# Learned estimates of DFT results for real and hypothetical materials (not calculations)

triclinic Y4Ga4O11 [P1, No. 1]
functional: ML-DFT (r2SCAN)
electron effective mass: 1.51 electron masses

tetragonal Sr3BeGe2F16 [I41/amd, No. 141]
functional: ML-DFT (r2SCAN)
electron effective mass: 0.70 electron masses

monoclinic RaBe2H6 [C2/c, No. 15]
functional: ML-DFT (r2SCAN)
electron effective mass: 0.67 electron masses

triclinic RbNiO2 [P-1, No. 2]
functional: ML-DFT (r2SCAN)
electron effective mass: 12.0 electron masses

monoclinic Hg2VO4 [P21/c, No. 14]
functional: ML-r²SCAN+U
electron effective mass: 1.28 electron masses

monoclinic DyBr2Cl [C2/m, No. 12]
functional: ML-r²SCAN+rVV10
electron effective mass: 1.29 electron masses

orthorhombic calcium iodide [Pnnm, No. 58]
functional: ML-r²SCAN+rVV10
electron effective mass: 0.96 electron masses

BaMg9Si4P4O29 [R-3m]
functional: ML-DFT (r2SCAN)
electron effective mass: 0.67 electron masses

triclinic Dy3BaCrSe7 [P-1, No. 2]
functional: ML-DFT (r2SCAN)
electron effective mass: 1.86 electron masses

KClF [I4/mmm]
functional: ML-r²SCAN+rVV10
electron effective mass: 1.54 electron masses

tetragonal Cs2Cd6S7 [P42nm, No. 102]
functional: ML-r²SCAN+rVV10
electron effective mass: 0.239 electron masses

monoclinic LuAu2CrS4 [C2/c, No. 15]
functional: ML-r²SCAN+rVV10
electron effective mass: 0.91 electron masses

orthorhombic SrBiO2I [Cmcm, No. 63]
functional: ML-r²SCAN, without spin-orbit coupling, over all directions
electron effective mass: 0.72 electron masses

rhombohedral YZnW5O16 [R-3, No. 148]
functional: ML-r²SCAN+U
electron effective mass: 2.65 electron masses

rhombohedral Na3SbSe3 [R3, No. 146]
functional: ML-r²SCAN+rVV10
electron effective mass: 1.05 electron masses

monoclinic BaTa2Fe6O15 [P21, No. 4]
functional: ML-DFT (r2SCAN)
electron effective mass: 13.9 electron masses

Sr5La2Te2S6 [P-3m1]
functional: ML-r²SCAN+rVV10
electron effective mass: 0.56 electron masses

cubic Mg4Nb6O19 [I23, No. 197]
functional: ML-r²SCAN+rVV10
electron effective mass: 0.94 electron masses

triclinic AcLi16In8Al7Se16Te16 [P1, No. 1]
functional: ML-r²SCAN, over all directions
electron effective mass: 0.43 electron masses

monoclinic TlTiCo3O8 [C2/m, No. 12]
functional: ML-r²SCAN+U
electron effective mass: 1.27 electron masses

orthorhombic K2Sb3 [Fmmm, No. 69]
functional: ML-r²SCAN+rVV10
electron effective mass: 0.41 electron masses

Ni6V2Mo2O17 [R32]
functional: ML-r²SCAN+U
electron effective mass: 12.4 electron masses

orthorhombic Rb2SnAs2 [Ibam, No. 72]
functional: ML-r²SCAN+rVV10
electron effective mass: 0.72 electron masses

monoclinic KRb7SrMg7Zn8Cl40 [P21, No. 4]
functional: ML-r²SCAN+rVV10
electron effective mass: 0.49 electron masses